Values estimated by a neural network for possibly hypothetical materials (not first-principles results):

Q: What does ML-r2SCAN+rVV10 give for Cs3K3Te2Se4 [P-62m]?
A: The rigidity modulus is 6.7 GPa.

Q: What does ML-r2SCAN+rVV10 give for 1L-MoTe2 supported on TaC (100)?
A: The unrelaxed interfacial cleavage energy is 0.81 J/m^2.